compound, symmetry, functional, result
Ge1 Nb1 Ni1, "P63/mmc, No. 194", ML-r2SCAN, Curie Weiss temperature 40 K
TiNb2Ge2, P4/mbm, ML-r2SCAN, width of hyperbolic range 0.000 eV